Values estimated by a neural network (not first-principles results).

Calculations on a-Al-Si-Sr-O-N (cation ratio Al:Si:Sr = 47:38:15, N/(N+O) = 0.12) with ML-HSE06 (remark: a learned potential made the glass) yield a predicted gap with tail states of 4.57 eV.

Calculations on a-Ge–Se–S (32 at.% Ge, 34 at.% Se and 34 at.% S) with ML-r2SCAN+D3 (remark: a learned potential made the glass) yield a predicted gap without tail states of 1.94 eV.

With ML-HSE06, we obtain for a-Si-Ti-O-N (cation ratio Si:Ti = 66:34, N/(N+O) = 0.4) (remark: a learned potential made the glass) a predicted gap with tail states of 2.93 eV.

Calculations on a-Si-Ti-Ta-O-N (cation ratio Si:Ti:Ta = 68:23:9, N/(N+O) = 0.35) with ML-r2SCAN (remark: a learned potential made the glass) yield a predicted gap with tail states of 2.01 eV.

With ML-r2SCAN, we obtain for a-SiAlOx (Si:Al = 58:42) (remark: a learned potential made the glass) a predicted gap with tail states of 4.65 eV.

With ML-r2SCAN+D3, we obtain for a-Ge–Sb–Te (43 at.% Ge, 38 at.% Sb and 19 at.% Te) (remark: a learned potential made the glass) a predicted gap without tail states of 1.01 eV.

With ML-r2SCAN+D3, we obtain for a-Ge–Si–S (27 at.% Ge, 5 at.% Si and 68 at.% S) (remark: a learned potential made the glass) a predicted gap without tail states of 2.41 eV.

With ML-r2SCAN+D3, we obtain for a-SiS (atomic ratio Si:S = 30:70) (remark: a learned potential made the glass) a predicted gap without tail states of 3.14 eV.

With ML-HSE06, we obtain for amorphous Si37Sr37Al26 oxide (remark: a learned potential made the glass) a predicted gap with tail states of 5.28 eV.

With ML-r2SCAN+D3, we obtain for a-Ge–Si–Te–Se (33 at.% Ge, 21 at.% Si, 7 at.% Te and 39 at.% Se) (remark: a learned potential made the glass) a predicted gap without tail states of 1.45 eV.

Calculations on a-Ga–Si–Se (25 at.% Ga, 8 at.% Si and 67 at.% Se) with ML-HSE06 (remark: a learned potential made the glass) yield a predicted gap without tail states of 2.32 eV.

Calculations on a-Ga–As–S (13 at.% Ga, 8 at.% As and 79 at.% S) with ML-HSE06 (remark: a learned potential made the glass) yield a predicted gap without tail states of 2.40 eV.

Calculations on a-LaSiTaOx (La:Si:Ta = 70:20:10) with ML-r2SCAN (remark: a learned potential made the glass) yield a predicted gap with tail states of 4.16 eV.

With ML-HSE06, we obtain for a-Ge–Si–Te–Se (34 at.% Ge, 21 at.% Si, 16 at.% Te and 29 at.% Se) (remark: a learned potential made the glass) a predicted gap without tail states of 1.67 eV.

Calculations on a-MgAlSiOx (Mg:Al:Si = 48:27:25) with ML-HSE06 (remark: a learned potential made the glass) yield a predicted gap with tail states of 5.10 eV.

With ML-r2SCAN, we obtain for a-Si-Ta-O-N (cation ratio Si:Ta = 74:26, N/(N+O) = 0.2) (remark: a learned potential made the glass) a predicted gap with tail states of 2.62 eV.

Calculations on amorphous Mg46Al43Ti8Si3 oxide with ML-r2SCAN (remark: a learned potential made the glass) yield a predicted gap with tail states of 3.47 eV.

Calculations on a-MgAlGaOx (Mg:Al:Ga = 50:34:16) with ML-HSE06 (remark: a learned potential made the glass) yield a predicted gap with tail states of 4.51 eV.

Calculations on amorphous Mg62Ta25Si13 oxide with ML-HSE06 (remark: a learned potential made the glass) yield a predicted gap with tail states of 5.10 eV.

Calculations on a-AlSiLaOx (Al:Si:La = 46:46:8) with ML-HSE06 (remark: a learned potential made the glass) yield a predicted gap with tail states of 5.58 eV.

Calculations on a-Al-Sr-O-N (cation ratio Al:Sr = 93:7, N/(N+O) = 0.2) with ML-HSE06 (remark: a learned potential made the glass) yield a predicted gap with tail states of 4.07 eV.

Calculations on amorphous aluminum scandium oxide (Al0.73Sc0.27O1.5) with ML-HSE06 (remark: a learned potential made the glass) yield a predicted gap with tail states of 5.32 eV.

Calculations on amorphous As17Sb14Ge9S60 with ML-r2SCAN+D3 (remark: a learned potential made the glass) yield a predicted gap without tail states of 2.13 eV.

Calculations on a-SiTiYOx (Si:Ti:Y = 68:20:12) with ML-HSE06 (remark: a learned potential made the glass) yield a predicted gap with tail states of 4.74 eV.

With ML-HSE06, we obtain for amorphous La48Al36Si16 oxide (remark: a learned potential made the glass) a predicted gap with tail states of 5.35 eV.

Calculations on a-Si-Ti-O (cation ratio Si:Ti = 87:13) with ML-r2SCAN (remark: a learned potential made the glass) yield a predicted gap with tail states of 4.00 eV.

Calculations on amorphous La54Si44Ti2 oxide with ML-HSE06 (remark: a learned potential made the glass) yield a predicted gap with tail states of 5.52 eV.

With ML-HSE06, we obtain for a-Si-Ta-O-N (cation ratio Si:Ta = 61:39, N/(N+O) = 0.37) (remark: a learned potential made the glass) a predicted gap with tail states of 3.25 eV.

Calculations on amorphous Si28Sb8Se40Te24 with ML-r2SCAN+D3 (remark: a learned potential made the glass) yield a predicted gap without tail states of 1.80 eV.

Calculations on a-SrSiYOx (Sr:Si:Y = 63:30:7) with ML-r2SCAN (remark: a learned potential made the glass) yield a predicted gap with tail states of 3.80 eV.

With ML-r2SCAN+D3, we obtain for amorphous Ge34Sb5Si5Se42Te14 (remark: a learned potential made the glass) a predicted gap without tail states of 1.39 eV.

Calculations on a-La-Si-Mg-O-N (cation ratio La:Si:Mg = 40:33:27, N/(N+O) = 0.39) with ML-r2SCAN (remark: a learned potential made the glass) yield a predicted gap with tail states of 2.73 eV.